amorphous silicon-antimony-tellurium-selenium (32 at.% Si, 9 at.% Sb, 29 at.% Te and 30 at.% Se) was studied in ML-r2SCAN+D3 (remark: a learned potential made the glass), where its formation energy equals -0.15 eV atom⁻¹. Within ML-r2SCAN+rVV10, amorphous Si63C37 at 2.376 g/cm³ (remark: a learned potential made the glass) is found to have a Young's modulus E of 160 GPa. Within ML-DFT (r2SCAN), tetragonal AgBaO$_{8}$Te$_{2}$ (I4$_{1}$/a) is found to have a formation enthalpy of -1.23 eV atom⁻¹. Within ML-DFT (r2SCAN), monoclinic La$_{2}$Nd$_{2}$O$_{9}$Zn$_{3}$ (C2/m) (remark: without LO-TO splitting) is found to have a top zone-centre optical mode of 654 cm-1.